Machine-learning estimates, not calculations

Task: estimate the surrogate r2SCAN+rVV10 result for a Nb₄AlC₃(0001)/ZrH₂(101) stack.
Answer: work of separation 2.99 J/m²

Task: estimate the surrogate r2SCAN+rVV10 result for an YAg(100)/Pt₃Ge₂(100) stack.
Answer: work of separation 4.81 J/m²

Task: estimate the surrogate r2SCAN+rVV10 result for a CaAg(010)/SrCaSi(001) stack (remark: this method failed a lab check: work of separation).
Answer: work of separation 0.97 J/m²

Q: What does surrogate r2SCAN+rVV10 give for a BaNb₄O₆(100)/Pt(100) stack?
A: The work of separation is 4.18 J/m².

Q: What does surrogate r2SCAN+rVV10 give for CuPd(110) on MoN(10−10) (δ-MoN structure) (remark: this method has passed no lab check, and failed one on pairs that react)?
A: The work of separation is 2.52 J/m².

Q: What does surrogate r2SCAN+rVV10 give for a Ni₃Sn₄(001)/FeAl₃Si₂(001) stack?
A: The work of separation is 2.28 J/m².

Q: What does surrogate r2SCAN+rVV10 give for a Pd₄Se(100)/SmSF(001) stack (remark: this method failed a lab check: work of separation)?
A: The work of separation is 1.7 J/m².

Q: What does surrogate r2SCAN+rVV10 give for a Sb₂Te(0001)/Y₂C(101̄4) stack?
A: The work of separation is 2 J/m².

Task: estimate the surrogate r2SCAN+rVV10 result for a SrGa₄(103)/FePt(001) stack.
Answer: work of separation 3.47 J/m²

Q: What does surrogate r2SCAN+rVV10 give for a Ni(110)/BiOCl(001) stack (remark: this method failed a lab check: work of separation)?
A: The work of separation is 0.88 J/m².

Task: estimate the surrogate r2SCAN+rVV10 result for a Gd₃BiO₃(201̄)/CaF₂(111) stack.
Answer: work of separation 0.96 J/m²

Task: estimate the surrogate r2SCAN+rVV10 result for Fm-3m LiH(100) on F-43m ScNiSb(110).
Answer: work of separation 0.72 J/m²

Task: estimate the surrogate r2SCAN+rVV10 result for a RuAl(111)/CuSbS₂(001) stack (remark: this method failed a lab check: work of separation).
Answer: work of separation 3.16 J/m²

Q: What does surrogate r2SCAN+rVV10 give for a PtS(110)/CaI₂(0001) stack?
A: The work of separation is 0.27 J/m².

Task: estimate the surrogate r2SCAN+rVV10 result for a NdZn(110)/InF₃(0001) stack (remark: this method failed a lab check: work of separation).
Answer: work of separation 2.37 J/m²

Q: What does surrogate r2SCAN+rVV10 give for a Ru(101̄1)/NaTmS₂(101̄4) stack (remark: this method failed a lab check: work of separation)?
A: The work of separation is 2.03 J/m².